Crystal, Space group, System, Method, Result
Th₂Ho₁₂LiTe₂Se₄, Ima2, (100) surface, ML-r2SCAN meta-GGA, surface energy 0.90 J/m2
Sr2Ir4Ga3Ge, P-4m2, -, ML-r2SCAN meta-GGA, plasma frequency 3.76 eV